formula	symmetry	case	theory	remark	result
trigonal La2Y2Ga4Ni7Pd	P-3c1	neutral Y vacancy, under yttrium-rich conditions	ML-r2SCAN	-	defect formation enthalpy ΔHf 3.10 eV
1L-SnS2 supported on Pb(110)	-	-	ML-r²SCAN+rVV10 with HSE06 band edges	this method failed a lab check	barrier height ΦBn 0.16 eV